amorphous Ge48P23Se29 | ML-r2SCAN+rVV10 (remark: a learned potential made the glass) | ρ 4.47 g/cm3
Sr on AlGaAs2 (110) | ML-DFT (r2SCAN) | specific interface energy γi -2.07 J/m2
Nd0.6Sc0.4O1.29N0.14 deposited on InGaP2 | ML-r2SCAN with hybrid band edges (remark: a learned potential made the glass; this method failed a lab check; 4f levels left out) | electron injection barrier 1.63 eV
Zn0.375Cd0.625S/MgS on ZnS0.75Te0.25(001) | ML-HSE06 + spin-orbit coupling (remark: this method failed a lab check) | valence band offset Ev(first layer) − Ev(second layer) 0.99 eV
amorphous Lu0.56Ta0.44O1.94 | ML-DFT (r2SCAN) (remark: a learned potential made the glass) | zero-frequency dielectric constant 16.7
MnMoSiO6 (P42nm) | ML-hybrid DFT (HSE06) | estimated energy gap 1.44 eV
I4mm Pb2ZrTiO6(110) [perovskite (100)] on Pnnm FeSe2(101) | ML-r2SCAN+rVV10 with HSE06 band edges | valence band offset Ev(film) − Ev(substrate) -0.37 eV
hexagonal GeMo3Ti2(10-10) slab (P63/mmc, hexagonal) | ML-BEEF-vdW, on RPBE's structures | CO adsorption energy (BEEF-vdW) -2.40 eV